Formula	Space group	System	Theory	Remark	Result
VNi3/GaN(000-1) interface	-	-	ML-r2SCAN with HSE06 band edges	this method failed a lab check	electron barrier 1.0 eV
Sc4Bi2O	I4/mmm	(100) surface	ML-r2SCAN meta-GGA	-	work function 3.2 eV
a-B46Si54	-	-	ML-r2SCAN meta-GGA	a learned potential made the glass; the modulus is about 15% above a fully relaxed glass's	Young's modulus 122 GPa
monoclinic UNp2Na6Ba6S15	Pm	-	ML-r2SCAN+rVV10	-	hole mass 7 m_e
a-Si0.55Y0.39Al0.06O1.23N0.37	-	-	ML-r2SCAN meta-GGA	a learned potential made the glass	predicted gap with tail states 3.7 eV
ZnSi on a-ZrO2	-	-	ML-r2SCAN meta-GGA	a learned potential made the glass	unrelaxed work of separation 1.4 J/m²
single-layer WSi2N4 supported on graphite	-	-	ML-r2SCAN+rVV10 with HSE06 band edges	this method failed a lab check	electron barrier 1.6 eV
BaY2O4	Cmcm	O migration by the interstitial mechanism, charge: -2, path: the easiest	ML-HSE06 on a learned potential's paths	-	migration barrier 0.5 eV
Al2O3	P63cm	Be on Al's site	ML-r2SCAN meta-GGA	further charges may be stable	transition level above valence band (0/-1) 1.7 eV
SrxPb1−xHfO3 (x = 0.5)–Ba0.5Sr0.5Zr0.75Sn0.25O3 heterointerface (substrate: Sr0.5Pb0.5SnO3(001))	-	-	an ML model of a dielectric-dependent hybrid + SOC	this method failed a lab check	electron barrier from the first layer into the second 0.6 eV
single-layer SnS supported on Ti3C2Cl2	-	-	ML-r2SCAN+rVV10 with HSE06 band edges	this method failed a lab check	electron barrier 1.6 eV
orthorhombic Ga2Pd2Ca3	Immm	-	ML-r2SCAN meta-GGA	-	plasma frequency 3.9 eV
TiCu2Al/AlSb(001) interface	-	-	ML-r2SCAN with HSE06 band edges	this method failed a lab check	electron barrier 0.8 eV
YTi5P6	C2/m	neutral P vacancy, P-rich	ML-r2SCAN meta-GGA	-	defect formation energy 3.1 eV
tetragonal Mn2Cu3 (100)	I4/mmm	-	ML-r2SCAN+rVV10	-	work function 4.1 eV
hexagonal PuCoO3	P6_3/mmc	-	ML-r2SCAN+U	-	energy of formation -2.5 eV per atom
monoclinic Sn2PtMg2 (001)	C2/m	-	ML-DFT (PBEsol)	-	surface energy 0.7 J/m²
orthorhombic In4YLi3	Fmm2	-	ML-r2SCAN meta-GGA	-	predicted band gap 0.0 eV
orthorhombic CuZr2Si (010)	Pmc2_1	-	ML-r2SCAN meta-GGA	-	work function 3.2 eV
monoclinic IrRu3La8	Cm	-	ML-r2SCAN meta-GGA	-	predicted band gap 0.0 eV
a-Se48Ge26Te21Sb5	-	-	ML-r2SCAN+rVV10	a learned potential made the glass	Young's modulus 17 GPa
Rh2OS2	P21/c	(10-2) surface, from the bulk band edges	ML-r2SCAN meta-GGA	-	ionization potential 5.6 eV
MgS0.5Se0.4375Te0.0625–GaP1−xSbx (x = 0.6875) heterointerface (substrate: GaAs(001))	-	-	ML-HSE06 + SOC	this method failed a lab check	hole barrier from the first layer into the second -2.2 eV
YCrSi2	Pbam	neutral Y vacancy, Y-rich	ML-r2SCAN meta-GGA	-	defect formation energy 3.8 eV